Surrogate-model predictions

Within surrogate r2SCAN+rVV10, a Cu(111) coating on CeO2(111) (remark: this method failed a lab check: a work of adhesion's change between two substrates) is found to have a reversible work per unit area to separate the interface into two free surfaces of 1.4 J m⁻². P63/mmc Nb2GaC(0001) on Fm-3m PbTe(111) was studied in surrogate r2SCAN+rVV10 (remark: this method failed a lab check: work of separation), where its work per unit area to separate the interface into two free surfaces equals 2.6 J m⁻². TiGa3(101) covered by WC(11-20) was studied in surrogate r2SCAN+rVV10, where its work per unit area to separate the interface into two free surfaces equals 3.7 J m⁻². hexagonal C(0001) covered by TiGe2(111) was studied in surrogate r2SCAN+rVV10, where its work per unit area to separate the interface into two free surfaces equals 0.4 J m⁻². Within surrogate r2SCAN+rVV10, PbZrO3(001) covered by TiB2(10-12) (remark: this method failed a lab check: work of separation) is found to have a work per unit area to separate the interface into two free surfaces of 2.6 J m⁻². Within surrogate r2SCAN+rVV10, P63/mmc Nb2AlC(0001) on Immm CsS(011) (remark: this method failed a lab check: work of separation) is found to have a work per unit area to separate the interface into two free surfaces of 2.2 J m⁻². Within surrogate r2SCAN+rVV10, Ti(10-10) covered by ScAl3(110) is found to have a work per unit area to separate the interface into two free surfaces of 3.4 J m⁻². Within surrogate r2SCAN+rVV10, C2/c Cu6Sn5(001) on Pna21 MgGeN2(010) (remark: this method failed a lab check: work of separation) is found to have a work per unit area to separate the interface into two free surfaces of 1.4 J m⁻². Within surrogate r2SCAN+rVV10, a Bi(0001) coating on BaO-terminated BaZrO3(001) (remark: this method failed a lab check: a work of adhesion's change between two substrates) is found to have a reversible work per unit area to separate the interface into two free surfaces of 0.4 J m⁻². a Pd(111) coating on GaN(11−20) was studied in surrogate r2SCAN+rVV10 (remark: this method failed its lab check), where its reversible work per unit area to separate the interface into two free surfaces equals 2.3 J m⁻². Within surrogate r2SCAN+rVV10, Ta2AlC(0001) covered by La10Si8O3(10-10) is found to have a work per unit area to separate the interface into two free surfaces of 3.2 J m⁻². F-43m GaN(100) on P4mm BaTiO3(100) was studied in surrogate r2SCAN+rVV10, where its work per unit area to separate the interface into two free surfaces equals 2.1 J m⁻². Within surrogate r2SCAN+rVV10, P4/nmm Ba2OTe(001) on Fm-3m CdO(100) is found to have a work per unit area to separate the interface into two free surfaces of 0.6 J m⁻². Ca(001) on B-ended MgB2(0001) (aluminium diboride structure) was studied in surrogate r2SCAN+rVV10 (remark: this method has passed no lab check, and failed one on pairs that react), where its reversible work per unit area to separate the interface into two free surfaces equals 3.4 J m⁻². ZnGeN2(010) covered by rhombohedral LaAlO3(01-12) was studied in surrogate r2SCAN+rVV10, where its work per unit area to separate the interface into two free surfaces equals 2.1 J m⁻². Fm-3m PtIn2(110) on Fm-3m Rb2O(110) was studied in surrogate r2SCAN+rVV10 (remark: this method failed a lab check: work of separation), where its work per unit area to separate the interface into two free surfaces equals 1.3 J m⁻².